Estimates, from a fitted model

compound | ML-estimated E_g [eV]
Sr2ZnO2Cu2S1.4Se0.6, 2.4
GdK3P2S8, 3.2
ZnH2C1.8BrN3O0.2, 4.4
MgPtO2, 1.6
tetragonal ReP2 [#139], 0.48
CeP1.9N0.1 [P21/c], 0.66
CsCr0.1Ga0.9Se2O6 [I41/acd], 3.8
K10Zn4Si4Te17, 1.9
FeTiTaO6, 2.1
Cs6Zr7O2F30, 7.3
Na2Cd2S3 [C2/c], 2.7
C0.06Si0.94O2, 8.5
Mn2TeO4, 3.2
Tl2SeCl6, 2.5
V11Cu5O30, 1.7
diphosphorus trisulfide, 3.1
Y2Te2S, 1.4
Pd0.04Pt0.96Se2, 0.9
FeK2NaCl6, 2.2
Ga1.62Sb0.38Se0.3, 0.72
AgGa0.8In0.2Se2, 1.7
Al0.8In0.2Sb, 1.5
cubic Tl2.99Cu0.01VS4 [#217], 1.7
RbLu2Cu3Te5, 1.0
Tm4N2S3, 2.3
Ca2SrAs2, 1.9
LaI0.2Br0.8O, 5.1
NASICON-type Zr2RbP3O12, 5.7
ScGdSe3, 1.2
ZrGe0.9Mo0.1O4, 4.1
ZnTmKSbP, 0.8
Sc0.8Ga0.2F3, 9.1